Estimated by a model fitted to DFT

| formula | functional | work of separation W_sep [J/m2] |
|---|---|---|
| LaRh(010)/TaSi2(10-10) interface | estimated r2SCAN+rVV10 | 2.8 |